Rough figures, taken from calculations and perturbed at random.

Modelling the Mo$_{3}$Pd/HfO$_{2}$ interface (remark: a learned potential made the glass) with approximate r²SCAN, one finds that the unrelaxed work of separation is 2.01 J/m2.
Modelling C on N's site next to interstitial F in wurtzite GaN (P63mc) (remark: C_N–F_i can rearrange into a lower defect) with approximate HSE, one finds that the metastable (2-/-) CTL below the CBM is 1.87 eV.
Next is the 2D heterostructure ZrS$_{3}$/SnS$_{2}$, where approximate r2SCAN+rVV10 with HSE06 band edges puts the conduction band offset E$_{c}$(ZrS$_{3}$) − E$_{c}$(SnS$_{2}$) at 0.5 eV.
The (+/2+) CTL above the VBM for the (Mg$_{B}$ + Be$_{B}$) complex in h-boron nitride (remark: Be_B–Mg_B(+2) can rearrange into a lower defect; the host may rearrange around Be_B–Mg_B(+1)), according to approximate HSE, is about 0.36 eV.
For the migration energy (E$_{m}$) parallel to [1 0 0] of vacancy-assisted diffusion of substitutional nitrogen on arsenic sites in ordered zinc blende In$_{0.5}$Ga$_{0.5}$As (q=+1), approximate r²SCAN yields 2.1 eV.
Turning to titanium interstitial migration in rutile germanium oxide (q=+4) (remark: In r2SCAN a form with the displaced host atom further from the guest, or the host further rearranged, lies up to 0.3 eV below the lowest compact form), the approximate r²SCAN 3D migration energy E$_{m}$ (upper bound) amounts to about 1.18 eV.
With exchange and correlation described by approximate HSE, the migration energy (E$_{m}$) parallel to [0 0 1] for manganese interstitial migration in β-trisilicon tetranitride (q=0, unpaired electrons: 3) is 0.27 eV.
For reference, the approximate r²SCAN solute-vacancy binding energy (positive = attractive) for vacancy-assisted diffusion of substitutional magnesium on nickel sites in fcc nickel is 0.2 eV.
